Estimated by a model fitted to DFT

crystal	theory	remark	interfacial work of separation [J/m^2]
TiAl(101)/MnP-type NiGe(210)	ML-estimated r2SCAN+rVV10	this method has passed no lab check, and failed one on pairs that react	2.81
V(110) on MoO2(−101) (tugarinovite structure)	ML-estimated r2SCAN+rVV10	this method has passed no lab check, and failed one on pairs that react	4.62
rhombohedral RbTbS2(10-14) with a chalcopyrite CuInTe2(110) overlayer	ML-estimated r2SCAN+rVV10	-	0.45
hexagonal ScTe(10-13) with a tetragonal Ni2B(110) overlayer	ML-estimated r2SCAN+rVV10	-	3.21
monoclinic BaBiO3(001) with a cubic ZrO2(111) overlayer	ML-estimated r2SCAN+rVV10	-	0.81
cubic KCl(100) with a rhombohedral KErTe2(10-11) overlayer	ML-estimated r2SCAN+rVV10	-	0.24
Pm-3m YPd3(100) on Fm-3m Co(100)	ML-estimated r2SCAN+rVV10	-	3.4
Pm-3m NdHg(100) on F-43m BN(100)	ML-estimated r2SCAN+rVV10	this method failed a lab check: work of separation	3.99
tetragonal ZnSnAs2(110) with a trigonal SiO2(10-11) overlayer	ML-estimated r2SCAN+rVV10	-	1.24
rhombohedral Sb2Te3(0001) with a rhombohedral NiBr2(0001) overlayer	ML-estimated r2SCAN+rVV10	-	0.23
Rh(111)/Si-ended A15-type V3Si(111)	ML-estimated r2SCAN+rVV10	this method has passed no lab check, and failed one on pairs that react	5.05
γ-Li3PO4(100) with a rhombohedral RbLuS2(10-11) overlayer	ML-estimated r2SCAN+rVV10	-	0.33
orthorhombic YGe(001) with a hexagonal WC(10-11) overlayer	ML-estimated r2SCAN+rVV10	-	2.77
rhombohedral Al2O3(0001) with a TiSi2(001) [Fddd] overlayer	ML-estimated r2SCAN+rVV10	this method failed a lab check: work of separation	1.46
Fm-3m CoSi2(111) on P4/mmm CuAu(001)	ML-estimated r2SCAN+rVV10	-	3.25
Hf(0001)/TiO2(001) (anatase type)	ML-estimated r2SCAN+rVV10	this method failed a lab check: a work of adhesion's change between two substrates	2.75
Im-3m Fe(110) on Fm-3m Ir(111)	ML-estimated r2SCAN+rVV10	-	5.65
trigonal CaO2H2(0001) with a cubic SrF2(111) overlayer	ML-estimated r2SCAN+rVV10	-	0.42
cubic Fe(110) with a cubic MgAg(111) overlayer	ML-estimated r2SCAN+rVV10	-	2.62
Pb(001)/Pt-ended delafossite-type PtCoO2(0001)	ML-estimated r2SCAN+rVV10	this method has passed no lab check, and failed one on pairs that react	3.39
tetragonal PaAs2(001) with a B1 NdTe(100) overlayer	ML-estimated r2SCAN+rVV10	-	1.04
P63/mmc Hf3Al3C5(0001) on Pnna SnWO4(010)	ML-estimated r2SCAN+rVV10	this method failed a lab check: work of separation	1.4
orthorhombic SrCaSn(001) with a face-centered cubic Al(110) overlayer	ML-estimated r2SCAN+rVV10	this method failed a lab check: work of separation	1.16
B2 TbZn(110) with an orthorhombic ZrPtGe(001) overlayer	ML-estimated r2SCAN+rVV10	-	3.12
rhombohedral KSmS2(10-14) with a cubic CaSe(100) overlayer	ML-estimated r2SCAN+rVV10	-	0.94
hexagonal TiSe(10-10) with a cubic Laves phase LuIr2(100) overlayer	ML-estimated r2SCAN+rVV10	-	2.81
trigonal Sc2C(0001) with a tetragonal CuAl2(110) overlayer	ML-estimated r2SCAN+rVV10	-	2.74
Sr(001)/β-NaFeO2-type MgSiN2(100)	ML-estimated r2SCAN+rVV10	this method failed its lab check	1.64
chalcopyrite CaGeN2(001) with a tetragonal BaTiO3(100) overlayer	ML-estimated r2SCAN+rVV10	-	2.19
trigonal BaMg2P2(0001) with a cubic LaZn(100) overlayer	ML-estimated r2SCAN+rVV10	this method failed a lab check: work of separation	1.39
P-3m1 CaZn2P2(0001) on Pm-3m CsPbF3(100)	ML-estimated r2SCAN+rVV10	-	0.51
trigonal MgBe2N2(0001) with a hexagonal V2AlC(0001) overlayer	ML-estimated r2SCAN+rVV10	this method failed a lab check: work of separation	3.92